Q: What does ML-r2SCAN give for amorphous SiO2/HfO2 with an oxide layer of 75% Mg and 25% Pm (remark: a learned potential made the glass; this method failed a lab check; the HfO2 is largely crystalline)?
A: The Vt shift is -0.413 V.

Task: estimate the ML-r2SCAN result for amorphous SiO₂/HfO₂ with a mixed-oxide dipole layer (50% Ba, 50% Yb, 3.6×10¹⁴ cations/cm²) (remark: a learned potential made the glass; this method failed a lab check; the HfO2 is largely crystalline).
Answer: Vt shift -0.917 V

Q: What does ML-r2SCAN give for amorphous SiO2/HfO2 with an oxide layer of 75% V and 25% B (remark: a learned potential made the glass; this method failed a lab check; the HfO2 is largely crystalline)?
A: The Vt shift is -0.206 V.

Q: What does ML-r2SCAN give for a stack with a mixed oxide of boron (75%) and bismuth (25%) between amorphous SiO₂ and amorphous HfO₂ (remark: a learned potential made the glass; this method failed a lab check; the HfO2 is largely crystalline)?
A: The Vt shift is -0.454 V.

Task: estimate the ML-r2SCAN result for a stack with a mixed oxide of lutetium (50%) and protactinium (50%) between amorphous SiO₂ and amorphous HfO₂ (remark: a learned potential made the glass; this method failed a lab check; the HfO2 is largely crystalline).
Answer: Vt shift -0.093 V

Q: What does ML-r2SCAN give for a stack with a mixed oxide of lutetium (75%) and strontium (25%) between amorphous SiO₂ and amorphous HfO₂ (remark: a learned potential made the glass; this method failed a lab check; the HfO2 is largely crystalline)?
A: The Vt shift is -0.497 V.

Q: What does ML-r2SCAN give for amorphous SiO2/HfO2 with an oxide layer of 50% Al and 50% Ti (remark: a learned potential made the glass; this method failed a lab check; the HfO2 is largely crystalline)?
A: The Vt shift is 0.081 V.

Q: What does ML-r2SCAN give for amorphous SiO2/HfO2 with an oxide layer of 50% Ge and 50% Sr (remark: a learned potential made the glass; this method failed a lab check; the HfO2 is largely crystalline)?
A: The Vt shift is -0.633 V.

Q: What does ML-r2SCAN give for a stack with a mixed oxide of niobium (75%) and indium (25%) between amorphous SiO₂ and amorphous HfO₂ (remark: a learned potential made the glass; this method failed a lab check; the HfO2 is largely crystalline)?
A: The Vt shift is -0.177 V.

Q: What does ML-r2SCAN give for a stack with a mixed oxide of barium (50%) and germanium (50%) between amorphous SiO₂ and amorphous HfO₂ (remark: a learned potential made the glass; this method failed a lab check; the HfO2 is largely crystalline)?
A: The Vt shift is -0.804 V.

Task: estimate the ML-r2SCAN result for a stack with a mixed oxide of bismuth (50%) and tantalum (50%) between amorphous SiO₂ and amorphous HfO₂ (remark: a learned potential made the glass; this method failed a lab check; the HfO2 is largely crystalline).
Answer: Vt shift -0.465 V

Q: What does ML-r2SCAN give for a stack with a mixed oxide of lanthanum (75%) and cerium (25%) between amorphous SiO₂ and amorphous HfO₂ (remark: a learned potential made the glass; this method failed a lab check; the HfO2 is largely crystalline)?
A: The Vt shift is -0.578 V.

Q: What does ML-r2SCAN give for a stack with a mixed oxide of calcium (75%) and phosphorus (25%) between amorphous SiO₂ and amorphous HfO₂ (remark: a learned potential made the glass; this method failed a lab check; the HfO2 is largely crystalline)?
A: The Vt shift is -0.708 V.

Task: estimate the ML-r2SCAN result for a stack with a mixed oxide of dysprosium (75%) and indium (25%) between amorphous SiO₂ and amorphous HfO₂ (remark: a learned potential made the glass; this method failed a lab check; the HfO2 is largely crystalline).
Answer: Vt shift -0.316 V

Q: What does ML-r2SCAN give for amorphous SiO2/HfO2 with an oxide layer of 75% Sr and 25% Dy (remark: a learned potential made the glass; this method failed a lab check; the HfO2 is largely crystalline)?
A: The Vt shift is -1.004 V.

Task: estimate the ML-r2SCAN result for amorphous SiO2/HfO2 with an oxide layer of 50% Ga and 50% Th (remark: a learned potential made the glass; this method failed a lab check; the HfO2 is largely crystalline).
Answer: Vt shift -0.144 V

Q: What does ML-r2SCAN give for a stack with a mixed oxide of rubidium (75%) and aluminum (25%) between amorphous SiO₂ and amorphous HfO₂ (remark: a learned potential made the glass; this method failed a lab check; the HfO2 is largely crystalline)?
A: The Vt shift is -1.631 V.

Q: What does ML-r2SCAN give for amorphous SiO2/HfO2 with an oxide layer of 50% Ba and 50% Ra (remark: a learned potential made the glass; this method failed a lab check; the HfO2 is largely crystalline)?
A: The Vt shift is -1.271 V.

Q: What does ML-r2SCAN give for a stack with a mixed oxide of barium (50%) and tin (50%) between amorphous SiO₂ and amorphous HfO₂ (remark: a learned potential made the glass; this method failed a lab check; the HfO2 is largely crystalline)?
A: The Vt shift is -0.796 V.

Q: What does ML-r2SCAN give for a stack with a mixed oxide of cesium (50%) and indium (50%) between amorphous SiO₂ and amorphous HfO₂ (remark: a learned potential made the glass; this method failed a lab check; the HfO2 is largely crystalline)?
A: The Vt shift is -1.265 V.

Q: What does ML-r2SCAN give for amorphous SiO2/HfO2 with an oxide layer of 75% Ge and 25% Tc (remark: a learned potential made the glass; this method failed a lab check; the HfO2 is largely crystalline)?
A: The Vt shift is -0.177 V.

Task: estimate the ML-r2SCAN result for amorphous SiO2/HfO2 with an oxide layer of 50% Rb and 50% Nb (remark: a learned potential made the glass; this method failed a lab check; the HfO2 is largely crystalline).
Answer: Vt shift -1.219 V

Task: estimate the ML-r2SCAN result for amorphous SiO2/HfO2 with an oxide layer of Sr, at 10.9×10¹⁴ cations/cm² (remark: a learned potential made the glass; this method failed a lab check; the HfO2 is largely crystalline).
Answer: Vt shift -1.148 V

Task: estimate the ML-r2SCAN result for a stack with a mixed oxide of tantalum (50%) and calcium (50%) between amorphous SiO₂ and amorphous HfO₂ (remark: a learned potential made the glass; this method failed a lab check; the HfO2 is largely crystalline).
Answer: Vt shift -0.488 V

Q: What does ML-r2SCAN give for a stack with a mixed oxide of gadolinium (50%) and ytterbium (50%) between amorphous SiO₂ and amorphous HfO₂ (remark: a learned potential made the glass; this method failed a lab check; the HfO2 is largely crystalline)?
A: The Vt shift is -0.374 V.

Q: What does ML-r2SCAN give for a stack with a mixed oxide of boron (50%) and thulium (50%) between amorphous SiO₂ and amorphous HfO₂ (remark: a learned potential made the glass; this method failed a lab check; the HfO2 is largely crystalline)?
A: The Vt shift is -0.191 V.

Task: estimate the ML-r2SCAN result for a stack with a mixed oxide of gallium (50%) and lithium (50%) between amorphous SiO₂ and amorphous HfO₂ (remark: a learned potential made the glass; this method failed a lab check; the HfO2 is largely crystalline).
Answer: Vt shift -0.529 V

Q: What does ML-r2SCAN give for a stack with a mixed oxide of titanium (75%) and aluminum (25%) between amorphous SiO₂ and amorphous HfO₂ (remark: a learned potential made the glass; this method failed a lab check; the HfO2 is largely crystalline)?
A: The Vt shift is 0.006 V.

Task: estimate the ML-r2SCAN result for a stack with a mixed oxide of carbon (50%) and tungsten (50%) between amorphous SiO₂ and amorphous HfO₂ (remark: a learned potential made the glass; this method failed a lab check; the HfO2 is largely crystalline).
Answer: Vt shift -0.342 V

Q: What does ML-r2SCAN give for a stack with a mixed oxide of gallium (50%) and technetium (50%) between amorphous SiO₂ and amorphous HfO₂ (remark: a learned potential made the glass; this method failed a lab check; the HfO2 is largely crystalline)?
A: The Vt shift is -0.064 V.

Q: What does ML-r2SCAN give for amorphous SiO2/HfO2 with an oxide layer of 75% Li and 25% Mg (remark: a learned potential made the glass; this method failed a lab check; the HfO2 is largely crystalline)?
A: The Vt shift is -0.750 V.

Q: What does ML-r2SCAN give for a stack with a mixed oxide of sodium (75%) and polonium (25%) between amorphous SiO₂ and amorphous HfO₂ (remark: a learned potential made the glass; this method failed a lab check; the HfO2 is largely crystalline)?
A: The Vt shift is -1.485 V.